K2LiInTe6As6 in No. 64 was studied in ML-HSE06, where its calculated density equals 4.59 g cm⁻³.